Surrogate-model predictions

ML-predicted r2SCAN+rVV10 gives hexagonal CaAgAs (10-10) on cubic CaSe (100) a work of separation of 0.86 J/m². ML-predicted r2SCAN+rVV10 predicts that P-3m1 Ti2O(10-10) on Fm-3m YN(100) (remark: this method failed a lab check: work of separation) has a work of separation of 2.04 J/m². ML-predicted r2SCAN+rVV10 predicts that cubic K2SnCl6 (100) on hexagonal CdS (11-20) has a work of separation of 0.32 J/m². ML-predicted r2SCAN+rVV10 predicts that hexagonal WC (10-11) on cubic SrMg (111) has a work of separation of 2.22 J/m². ML-predicted r2SCAN+rVV10 gives tetragonal SrMoO4 (001) on orthorhombic PdS2 (001) a work of separation of 0.48 J/m². ML-predicted r2SCAN+rVV10 predicts that cubic GaN (110) on orthorhombic OsSb2 (110) has a work of separation of 1.65 J/m². ML-predicted r2SCAN+rVV10 predicts that Be(0001) on B2O3(01−11) (trigonal boria structure) (remark: this method failed a lab check: a work of adhesion's change between two substrates) has a work of separation of 0.19 J/m². ML-predicted r2SCAN+rVV10 gives cubic Co2MnGa (110) on orthorhombic PbZrO3 (001) (remark: this method failed a lab check: work of separation) a work of separation of 1.74 J/m². ML-predicted r2SCAN+rVV10 predicts that cubic YH2 (111) on hexagonal AlTi4N3 (0001) has a work of separation of 2.41 J/m². ML-predicted r2SCAN+rVV10 predicts that trigonal Sb2Te (0001) on cubic AuZn (100) has a work of separation of 0.99 J/m². ML-predicted r2SCAN+rVV10 predicts that cubic Cu3NbSe4 (100) on tetragonal CaGeN2 (001) has a work of separation of 1.08 J/m². ML-predicted r2SCAN+rVV10 predicts that cubic NdPt2 (110) on cubic Ge (100) (remark: this method failed a lab check: work of separation) has a work of separation of 2.67 J/m². ML-predicted r2SCAN+rVV10 gives orthorhombic SrSn (001) on rhombohedral RbNdO2 (0001) (remark: this method failed a lab check: work of separation) a work of separation of 0.3 J/m². ML-predicted r2SCAN+rVV10 gives cubic Ba3SnO (111) on hexagonal TaS2 (0001) a work of separation of 1.86 J/m². ML-predicted r2SCAN+rVV10 predicts that GaSe (0001) [P-6m2] on cubic BP (111)B has a work of separation of 0.26 J/m². ML-predicted r2SCAN+rVV10 gives P6222 NbGe2(0001) on P63/mmc Ti3Al(0001) a work of separation of 4.44 J/m². ML-predicted r2SCAN+rVV10 gives cubic Cu (110) on cubic Nb3Ge (100) a work of separation of 3.59 J/m². ML-predicted r2SCAN+rVV10 predicts that P63/mmc MoS2(0001) on P63/mmc InGaO3(0001) has a work of separation of 0.28 J/m². ML-predicted r2SCAN+rVV10 predicts that monoclinic Pd7Se2 (100) on monoclinic V2O5 (001) (remark: this method failed a lab check: work of separation) has a work of separation of 0.67 J/m². ML-predicted r2SCAN+rVV10 predicts that orthorhombic WP2 (111) on cubic TiRu (111) has a work of separation of 4.05 J/m². ML-predicted r2SCAN+rVV10 gives P63/mmc Ti2AlN(0001) on I-42m Zr3GeO8(001) (remark: this method failed a lab check: work of separation) a work of separation of 4.17 J/m². ML-predicted r2SCAN+rVV10 gives Fm-3m Co2MnSi(111) on Pm-3m NdB6(111) a work of separation of 3.07 J/m². ML-predicted r2SCAN+rVV10 gives Pm-3m Pd3Sn(100) on I-42d CuInSe2(101) (remark: this method failed a lab check: work of separation) a work of separation of 1.89 J/m². ML-predicted r2SCAN+rVV10 predicts that cubic Ni (100) on tetragonal CuAl2 (110) has a work of separation of 4.53 J/m².